Cd(0001)/IrSi(011); ML-r²SCAN+rVV10 (remark: this method failed a lab check); work of separation (WoS): 1.68 J/m^2
Mo(110)/PbWO₄(101); ML-r²SCAN+rVV10 (remark: this method failed a lab check); work of separation (WoS): 1.06 J/m^2
Ru(0001)/Ta₂Si(112); ML-r²SCAN+rVV10 (remark: this method failed a lab check); work of separation (WoS): 5.06 J/m^2
V(110)/BaWO₄(001); ML-r²SCAN+rVV10 (remark: this method failed a lab check); work of separation (WoS): 1.84 J/m^2
Ce(111)/N-terminated Ta₂N(−12−11); ML-r²SCAN+rVV10 (remark: this method failed a lab check); work of separation (WoS): 3.26 J/m^2
Ni(111)/SrMoO₄(001); ML-r²SCAN+rVV10 (remark: this method failed a lab check); work of separation (WoS): 0.89 J/m^2
Os(0001)/Al₂SiO₅(001); ML-r²SCAN+rVV10 (remark: this method failed a lab check); work of separation (WoS): 1.04 J/m^2
V(110)/Al-terminated AlB₂(0001); ML-r²SCAN+rVV10 (remark: this method failed a lab check); work of separation (WoS): 4.71 J/m^2
Rh(001)/Ti-terminated Ti₂SnC(0001); ML-r²SCAN+rVV10 (remark: this method failed a lab check); work of separation (WoS): 6.30 J/m^2
CuAu(101) on MgWO4(010) (wolframite structure); ML-r²SCAN+rVV10 (remark: this method failed a lab check); work of separation (WoS): 0.59 J/m^2
Na(110)/Si-terminated CoSi(111); ML-r²SCAN+rVV10 (remark: this method failed a lab check); work of separation (WoS): 1.62 J/m^2
Zn(0001)/SnO₂(110); ML-r²SCAN+rVV10 (remark: this method failed a lab check); work of separation (WoS): 1.12 J/m^2
W(110) on LaScO3(010) (orthorhombic perovskite structure); ML-r²SCAN+rVV10 (remark: this method failed a lab check); work of separation (WoS): 1.84 J/m^2
CuAu(101)/PtCoO₂(11−20); ML-r²SCAN+rVV10 (remark: this method failed a lab check); work of separation (WoS): 2.01 J/m^2
CuAu(101)/ZnF₂(100); ML-r²SCAN+rVV10 (remark: this method failed a lab check); work of separation (WoS): 0.51 J/m^2
Ir(111)/NaF(110); ML-r²SCAN+rVV10 (remark: this method failed a lab check); work of separation (WoS): 0.59 J/m^2